Crystal & Symmetry & Case & Method & Remark & Result \\
\hline
LuWN3 & R3c & interstitial W & ML-HSE & further charges may be stable & (+1/0) charge transition level above the VBM 2.39 eV \\
LiBeAs & P63mc & (10-10) surface, from the bulk band edges & ML-HSE & - & ionization potential (IP) 3.06 eV \\
Sn3Pt gate electrode on a-HfSiO4 & - & - & ML-r²SCAN & a learned potential made the glass; this method failed a lab check & EWF 4.48 eV \\
Pa3Se & No. 8 & - & ML-r²SCAN & - & heat of formation -0.55 eV per atom \\